Estimated by a model fitted to DFT

film of Al(100) on CaGeN₂(001) / ML-r2SCAN+rVV10 (remark: this method failed a lab check: work of separation) / work of separation (WoS): 2.15 J/m²
Pt(111)/Ta₂C(011̄1) (anti-CdI2 type) interface / ML-r2SCAN+rVV10 (remark: this method has passed no lab check, and failed one on pairs that react) / interfacial cleavage energy: 4.69 J/m²
film of TiTc(110) on Co₂Si(101) / ML-r2SCAN+rVV10 / work of separation (WoS): 4.97 J/m²
film of CrB(010) on CaCl₂(100) / ML-r2SCAN+rVV10 (remark: this method failed a lab check: work of separation) / work of separation (WoS): 0.7 J/m²
film of CaAg(010) on Ir(100) / ML-r2SCAN+rVV10 / work of separation (WoS): 3.2 J/m²
film of SrNb₄O₆(001) on ThTe(100) / ML-r2SCAN+rVV10 / work of separation (WoS): 2.5 J/m²
film of PrCd(110) on Gd₂BiO₂(101) / ML-r2SCAN+rVV10 / work of separation (WoS): 1.65 J/m²
film of DyH₂(110) on Bi₄Si₃O₁₂(110) / ML-r2SCAN+rVV10 (remark: this method failed a lab check: work of separation) / work of separation (WoS): 1.95 J/m²
film of YB₂(101̄1) on Au(110) / ML-r2SCAN+rVV10 / work of separation (WoS): 2.77 J/m²
Pnma Pt2Ge3(001) on I41/a CaWO4(101) / ML-r2SCAN+rVV10 (remark: this method failed a lab check: work of separation) / work of separation (WoS): 0.6 J/m²
Fm-3m Rh2P(100) on Im-3m Cr(100) / ML-r2SCAN+rVV10 / work of separation (WoS): 4.96 J/m²
film of Co₂MnSn(111) on BaNiO₃(101̄0) / ML-r2SCAN+rVV10 (remark: this method failed a lab check: work of separation) / work of separation (WoS): 2.14 J/m²
film of CuS(0001) on Ti(0001) / ML-r2SCAN+rVV10 / work of separation (WoS): 4.78 J/m²
film of hexagonal MoS₂(0001) on KDyS₂(0001) / ML-r2SCAN+rVV10 / work of separation (WoS): 0.24 J/m²
Ni(111)/MoSi-terminated Mo₃Si(001) (A15 type) interface / ML-r2SCAN+rVV10 (remark: this method has passed no lab check, and failed one on pairs that react) / interfacial cleavage energy: 4.62 J/m²
film of LiTl(100) on BeSiN₂(010) / ML-r2SCAN+rVV10 (remark: this method failed a lab check: work of separation) / work of separation (WoS): 1.95 J/m²
film of Na(111) on Nb₃Ge(110) / ML-r2SCAN+rVV10 / work of separation (WoS): 1.35 J/m²
film of β-W(100) on HfO₂(010) [Pbca] / ML-r2SCAN+rVV10 (remark: this method failed a lab check: work of separation) / work of separation (WoS): 2.91 J/m²
film of SrTiO₃(110) on Ba₃P₁₄(010) / ML-r2SCAN+rVV10 / work of separation (WoS): 0.9 J/m²
film of Y₃Ge₅(011) on KMgF₃(100) / ML-r2SCAN+rVV10 (remark: this method failed a lab check: work of separation) / work of separation (WoS): 0.92 J/m²
film of Pt₂Si₃(0001) on CaO(100) / ML-r2SCAN+rVV10 (remark: this method failed a lab check: work of separation) / work of separation (WoS): 1.47 J/m²
film of PtSe₂(0001) on 6H SiC(0001)A / ML-r2SCAN+rVV10 (remark: this method failed a lab check: work of separation) / work of separation (WoS): 0.91 J/m²
Na(110) on WSi2(001) (molybdenum disilicide structure) / ML-r2SCAN+rVV10 (remark: this method has passed no lab check, and failed one on pairs that react) / interfacial cleavage energy: 1.54 J/m²
film of MnAs(101̄1) on Nb₃B₂(111) / ML-r2SCAN+rVV10 / work of separation (WoS): 3.26 J/m²